Estimates, from a fitted model

Columns: ML-estimated highest optical phonon frequency [cm^-1]; ML-estimated temperature of fusion [kelvins]
Rb2ZnGeO4: 800 1414
BaTi(GeO3)3: 940 1618
FeSb₄O₁₁: 840 1583
K₂HfO₃ (C2/c): 680 1622
SrY₂NiO₅: 770 2280
LiFeCl: 390 1003
AsCLiO: 1800 735
CaCoF₄: 500 1324
Ca₂MgMoO₆: 800 2109
YAg(AsS₃)₂: 410 944
Cs₃BaAu₇SeO₁₅: 780 1045
PrNO₄ (I4₁/amd): 1300 1197
KBa₂MnNi₂F₁₁: 540 1211
Sr₂YCrSe₅: 270 1552
Al₇Se₁₀: 420 1443
Ge0.25Sn0.75Bi2Te4: 150 836